Estimated by a model fitted to DFT

With surrogate r2SCAN, we obtain for $\mathrm{S_{i}}$ migration in zinc blende ZnSe [F-43m, no. 216] (charge state -2) a migration barrier of 1.1 eV.
With ML-r2SCAN, we obtain for $\mathrm{Ga_{i}}$ migration in β-silicon nitride [P6$_{3}$/m, no. 176] (charge state 0) a migration barrier of 0.26 eV.